Surrogate-model predictions

Task: estimate the estimated r2SCAN+rVV10 result for hexagonal Mg(0001) on β-ThCl$_4$(101) (remark: this method failed a lab check: work of separation).
Answer: interfacial work of separation 0.17 J/m²

Task: estimate the estimated r2SCAN+rVV10 result for P63/mcm Zr5Si3(0001) on P-3m1 Ta2C(0001).
Answer: interfacial work of separation 4.49 J/m²

Q: What does estimated r2SCAN+rVV10 give for cubic ZrMo$_2$(111) on cubic HfB$_{12}$(111)?
A: The interfacial work of separation is 7.63 J/m².

Q: What does estimated r2SCAN+rVV10 give for I-42m Cu2CdGeSe4(001) on P-43m Cu3NbSe4(100)?
A: The interfacial work of separation is 0.73 J/m².